{"compound": "Ti0.8Al0.2O1.9 on top of single-layer WS2", "method": "ML-r2SCAN with hybrid band edges", "remark": "a learned potential made the glass; this method failed a lab check", "CBO (Ti0.8Al0.2O1.9 minus WS2) [eV]": 0.18}
{"compound": "Si0.6Er0.4O1.8 on top of 4H-SiC", "method": "ML-r2SCAN with hybrid band edges", "remark": "a learned potential made the glass; this method failed a lab check; 4f levels left out", "CBO (Si0.6Er0.4O1.8 minus 4H-SiC) [eV]": 1.83}
{"compound": "Y0.6Al0.4O1.5 on top of single-layer WSe2", "method": "ML-r2SCAN with hybrid band edges", "remark": "a learned potential made the glass; this method failed a lab check", "CBO (Y0.6Al0.4O1.5 minus WSe2) [eV]": 2.44}
{"compound": "P0.6Sc0.4O2.1 on top of 4H-SiC", "method": "ML-r2SCAN with hybrid band edges", "remark": "a learned potential made the glass; this method failed a lab check", "CBO (P0.6Sc0.4O2.1 minus 4H-SiC) [eV]": 3.09}